Estimates for ideal, clean interfaces

{"formula": "Mg(0001)/PtSi(011) interface", "xc": "ML-predicted r2SCAN+rVV10", "remark": "this method has passed no lab check, and failed one on pairs that react", "reversible work per unit area to separate the interface into two free surfaces [J m-2]": 1.97}
{"formula": "Rh(001)/TeO2(101) interface", "xc": "ML-predicted r2SCAN+rVV10", "remark": "this method failed a lab check: a work of adhesion's change between two substrates", "reversible work per unit area to separate the interface into two free surfaces [J m-2]": 1.26}
{"formula": "YSb(100) covered by NiSb2(101)", "xc": "ML-predicted r2SCAN+rVV10", "work per unit area to separate the interface into two free surfaces [J m-2]": 1.1}
{"formula": "Fm-3m LaSb(100) on P21/c HfO2(11-1)", "xc": "ML-predicted r2SCAN+rVV10", "remark": "this method failed a lab check: work of separation", "work per unit area to separate the interface into two free surfaces [J m-2]": 0.81}
{"formula": "B6P(0001) covered by HfB2(0001)", "xc": "ML-predicted r2SCAN+rVV10", "remark": "this method failed a lab check: work of separation", "work per unit area to separate the interface into two free surfaces [J m-2]": 6.09}
{"formula": "Zr2Ni(101) covered by Hf(10-10)", "xc": "ML-predicted r2SCAN+rVV10", "work per unit area to separate the interface into two free surfaces [J m-2]": 3.55}
{"formula": "Fm-3m LiF(100) on Cmc21 Bi2GeO5(110)", "xc": "ML-predicted r2SCAN+rVV10", "work per unit area to separate the interface into two free surfaces [J m-2]": 0.53}
{"formula": "MgWO4(110) covered by CaO(100)", "xc": "ML-predicted r2SCAN+rVV10", "work per unit area to separate the interface into two free surfaces [J m-2]": 0.78}
{"formula": "TiPtSn(100) covered by cubic TaN(100)", "xc": "ML-predicted r2SCAN+rVV10", "remark": "this method failed a lab check: work of separation", "work per unit area to separate the interface into two free surfaces [J m-2]": 1.99}
{"formula": "Fm-3m ThSe(100) on P63/mmc Co(10-10)", "xc": "ML-predicted r2SCAN+rVV10", "work per unit area to separate the interface into two free surfaces [J m-2]": 3.17}
{"formula": "Fe4N(110) covered by Ho(10-10)", "xc": "ML-predicted r2SCAN+rVV10", "work per unit area to separate the interface into two free surfaces [J m-2]": 3.46}
{"formula": "Sc5Si3(10-10) covered by Sn(100)", "xc": "ML-predicted r2SCAN+rVV10", "work per unit area to separate the interface into two free surfaces [J m-2]": 2.18}